crystal & symmetry & case & functional & result \\
\hline
Cu$_2$ZrSiSe$_4$ & Pmn2$_1$, orthorhombic & at 300 K & ML-r2SCAN meta-GGA & isotopically pure lattice thermal conductivity 2.10 W/(m K) \\
BaMgAsF & P4/nmm & - & ML-r2SCAN meta-GGA & mean lattice thermal conductivity with one isotope of each element at 300 K by the Boltzmann equation in r2SCAN 5.2 W/(m K) \\
LuGa$_2$BiB$_4$O$_{12}$ & Pmm2, orthorhombic & at 300 K & ML-r2SCAN meta-GGA & isotopically pure lattice thermal conductivity 4.3 W/(m K) \\
Ca7Cd6Bi2P6Se7 & P-1 & - & ML-r2SCAN+rVV10 & mean lattice thermal conductivity with one isotope of each element at 300 K by the Boltzmann equation in r2SCAN 1.45 W/(m K) \\
lithium iodate & Pnma, orthorhombic & temperature: 300 & ML-r2SCAN meta-GGA & mean lattice thermal conductivity with one isotope of each element at 300 K by the Boltzmann equation in r2SCAN 1.82 W/(m K) \\
C$_{12}$H$_{21}$NO$_4$ & P1, triclinic & - & ML-r2SCAN+rVV10 & mean lattice thermal conductivity with one isotope of each element at 300 K by the Boltzmann equation in r2SCAN 1.45 W/(m K) \\
BaAlS$_3$ & P2$_1$/c, monoclinic & temperature: 300 & ML-r2SCAN meta-GGA & mean lattice thermal conductivity with one isotope of each element at 300 K by the Boltzmann equation in r2SCAN 0.90 W/(m K) \\
Mn$_2$Si$_2$S$_3$O$_3$ & C2/m, monoclinic & at 300 K & ML-r2SCAN+U & isotopically pure lattice thermal conductivity 1.88 W/(m K) \\